Neural-network predictions for possibly hypothetical materials (not first-principles results)

| Formula | Symmetry | Case | Functional | Remark | Charge-state transition level (0/-) referenced to the VBM [eV] |
|---|---|---|---|---|---|
| CaSc₂Te₄ | Pnma, no. 62 | Sb at the Te position (Sb_Te) | ML-r²SCAN+rVV10 with HSE06 band edges | further charges may be stable | 0.1 |
| InP | Pnma, no. 62 | In-on-P antisite defect (In_P) | ML-HSE06 | further charges may be stable | 0.8 |
| half-Heusler ZrCoBi | - | vanadium at the Bi position | ML-r²SCAN with HSE06 band edges | further charges may be stable | 0.6 |
| SiC | R3m | Ni on Si's site | ML-r²SCAN with HSE06 band edges | further charges may be stable | 1.4 |
| Ba₂Cd₃F₁₀ | C2/m, no. 12 | K at the Ba position (K_Ba) | ML-r²SCAN with HSE06 band edges | further charges may be stable | 1.8 |
| AgAlSe₂ | I4̄2d, no. 122 | vacant Se site (Va_Se) | ML-r²SCAN with HSE06 band edges | further charges may be stable | 1.9 |
| Sr3Al2P4 | C2/c | Al on P's site | ML-r²SCAN with HSE06 band edges | further charges may be stable | 1.1 |
| AgInO₂ | Pna2₁, no. 33 | Mn at the In position (Mn_In) | ML-r²SCAN with HSE06 band edges | further charges may be stable | 1.2 |